Throughout this document, values are a machine-learned model's estimates of what the named functional would produce, not calculations or measurements. Some random noise has been added.

The E_b for neutral defects (energy released on pairing) obtained with ML-DFT-HSE06 for the silicon-fluorine pair (SiN–FN) in hexagonal BN is 4.51 eV.
Going by ML-DFT-r2SCAN, the impurity-modified work of separation for Li2SiO3(100) covered first with Mg impurities at 2.0e14 cm⁻² and then with Tl(0001) (remark: not checked against measurements) should be about 0.3 J/m².
The table lists the ML-DFT-r2SCAN work of separation (relaxed, with the impurity staying on whichever surface gives the lower energy) for PdCoO2(01-12) covered first with 8.7 atoms/nm² of N and then with Ru(0001) (remark: not checked against measurements) as 1.0 J/m².
For reference, the ML-DFT-HSE06 binding energy of the complex (neutral pair from neutral constituents, positive = bound) for a defect pair of the vanadium interstitial and substitutional H in diamond-cubic Ge (Fd-3m) is 2.72 eV.
The short answer is that the ML-DFT-HSE06 binding energy of the added interstitial for the vacancy-centred Mg4V cluster in Ge after capturing the S_i defect (remark: all defects neutral) is 5.4 eV.
For the N-on-Si substitution at the interface between Sc and Si(100) (remark: an idealized interface), the segregation energy (final minus initial energy as the dopant leaves the semiconductor interior for the best interface site) at the ML-DFT-r2SCAN level of theory is -3.81 eV.
Within ML-DFT-r2SCAN, the interfacial segregation energy for an interstitial S atom at the buried interface of Sc3In-covered Si(110) (remark: an idealized interface) comes to -4.4 eV.
With ML-DFT-HSE06, the binding energy (positive if they attract) (between neutral defects) for a complex of a ruthenium interstitial and a ruthenium interstitial in 2H-MoS₂ is 1.2 eV.
